Neural-network predictions for known or invented materials (not calculations):

ML-PBEsol run on (010) TiUB₃ surface [#63] finished: WF = 3.3 eV
ML-r2SCAN+rVV10 run on bilayer Hg3AsSe4I (remark: this method failed a lab check) finished: separation work = 0.31 J/m2
ML-r²SCAN run on SnO(SeO₄) [#52], (211) facet finished: surface formation energy = 0.7 J/m2
ML-r2SCAN+rVV10 run on Ni(111) on Ti-ended Ti5Si3(0001) (Mn5Si3 structure) (remark: this method failed a lab check) finished: work of interfacial separation per unit area = 4.2 J/m2
ML-r²SCAN run on film of Mo₃Si on 4H-SiC (0001) finished: interfacial energy γ = 2.2 J/m2
ML-r2SCAN0 run on ScGaO₃ [#62] finished: optical dielectric constant = 4.0
ML-r²SCAN run on film of WP₂ on AlN (0001) finished: interfacial energy γ = 2.4 J/m2
ML-r²SCAN run on amorphous S76Sc24 oxide (remark: a learned potential made the glass) finished: formation energy E_f = -2.4 eV/atom
ML-r²SCAN run on Al₄MoWO₁₂ [#132] finished: αV/3 at 300 K = 6 ppm/K
ML-r2SCAN+rVV10 run on glassy Zr₁₄C₅₀Te₃₆ (at.%) (remark: a learned potential made the glass) finished: Young's modulus = 45 GPa
ML-r²SCAN run on crystalline CuMo on amorphous Al2O3 with 2 O/nm² between them (remark: a learned potential made the glass) finished: unrelaxed work of separation = 2.1 J/m2
ML-r2SCAN+rVV10 run on (100) ZnInAlSe₄ surface [#82] finished: VBM depth below vacuum = 6.1 eV
ML-r²SCAN run on Li₂RbGaF₆ [#225] finished: formation energy from the elements = -3.1 eV/atom
ML-r²SCAN run on (0001) Zr₅Ge₂N₈ surface [#166] finished: WF = 5.5 eV
ML-r2SCAN+rVV10 run on glassy Ga₂O₃–CaO (96.1 mol% Ga₂O₃, 3.9 mol% CaO) (remark: a learned potential made the glass) finished: material density = 5.2 g/cm3
ML-r²SCAN run on Sr₂Ni₃Si [#194] finished: free-carrier plasma frequency = 3.2 eV
ML-r2SCAN and r2SCAN+rVV10 run on ZrTi₂S₆ [#201] finished: low-frequency dielectric constant = 103
ML-HSE06 run on Na₂BaSe₂ [#90], barium-on-sodium antisite (remark: further charges may be stable) finished: transition level ε(0/-) measured from the VBM = 3.3 eV
ML-r²SCAN run on YCu₃Ge₂ [#59] finished: free-carrier plasma frequency = 4.1 eV
ML-r²SCAN run on film of ScRh₃ on InAlAs₂ (001) finished: interfacial energy γ = 0.0 J/m2
ML-r2SCAN+rVV10 with HSE06 band edges run on monolayer phosphorene on TaN(110) (remark: this method failed a lab check) finished: electron barrier height = 0.6 eV
ML-r2SCAN+rVV10 run on P63/mmc Hf(10-10) on Pnma NdScO3(100) (remark: this method failed a lab check) finished: interface separation energy = 2.3 J/m2
ML-r²SCAN run on Pt2Mg3 [P3m1], (0001) surface finished: surface formation energy = 1.1 J/m2
an ML model of a learned potential run on amorphous As17Si7Te76 finished: mass density ρm = 5.4 g/cm3
ML-r²SCAN run on glassy (Nb₂O₅)₀.₄₆(GeO₂)₀.₅₄ (remark: a learned potential made the glass) finished: estimated band gap including tail states = 3.4 eV
an ML model of the study of adsorption in HSE06 (starting from r2SCAN's structures) run on (110) Ti₄VSi₃ surface [#140] finished: HSE06-calculated hydrogen adsorption energy ΔE_H = -1.2 eV
ML-HSE06 run on Rb₂NaAlP₂ [#72] finished: estimated band gap = 2.3 eV
ML-HSE06 run on (100) Y₂Mo₃O₁₂ surface [#60], from the bulk band edges finished: VBM depth below vacuum = 9.2 eV
ML-HSE06 + spin-orbit coupling run on Si0.03125Ge0.96875/Cd0.125Mg0.875S on Si(001) (remark: this method failed a lab check) finished: conduction band discontinuity ΔEc (positive if higher in Cd₀.₁₂₅Mg₀.₈₇₅S) = 0.2 eV
ML-r2SCAN+rVV10 run on Ac₂GaN₃ [#62] finished: formation energy from the elements = -1.1 eV/atom
ML-r²SCAN run on Cs₃AgO₂ [#72] (remark: without LO-TO splitting) finished: highest optical phonon frequency at Γ = 431 cm-1
ML-r2SCAN+rVV10 run on Tc₃I₄ bilayer (remark: this method failed a lab check) finished: separation work = 0.26 J/m2